At the ML-r2SCAN+D3 level, a-Ga–Ge–Se–S (8 at.% Ga, 25 at.% Ge, 52 at.% Se and 15 at.% S) (remark: a learned potential made the glass) shows a predicted energy gap excluding band tails of 1.7 eV.

According to ML-DFT (r2SCAN), a-Si-Sc-O-N (cation ratio Si:Sc = 86:14, N/(N+O) = 0.22) (remark: a learned potential made the glass) has a predicted E_gap (incl. tail states) of 3.4 eV.